Rough figures, taken from calculations and perturbed at random.

The value we adopt for the approximate r2SCAN upper-bound migration barrier for 3D percolation of interstitial W (W_{i}) diffusion in rhombohedral yttrium oxyfluoride (2+ charge state) (remark: In r2SCAN the search met a form with two or more host atoms on other elements' sites, 3.1 eV under the path's top) is 5.9 eV.
[approximate r2SCAN] The upper-bound migration barrier for 3D percolation for interstitial Co (Co_{i}) diffusion in rhombohedral yttrium oxyfluoride (1+ charge state, unpaired electrons: 2) (remark: In r2SCAN the search met a form with two or more host atoms on other elements' sites, 1.6 eV under the path's top) is about 2.9 eV.
Density functional theory with approximate r2SCAN puts the upper-bound migration barrier for 3D percolation for B migration by the interstitial mechanism in AlN (P63mc, wurtzite, charge -1, unpaired electrons: 2) (remark: If the spin changes on the way, to 0 unpaired electrons, the barrier in r2SCAN could be as low as 0.70 eV; In HSE06 the form with 0 unpaired electrons is 0.08 eV lower, and its own barrier is 0.64 eV) at about 2.74 eV.
For the N–vacancy pair moving on the As sublattice in ordered zinc-blende InGaAs2 (1+ charge state), we find the approximate r2SCAN upper limit on E_mig for (0 0 1) in-plane diffusion to be about 3.31 eV.
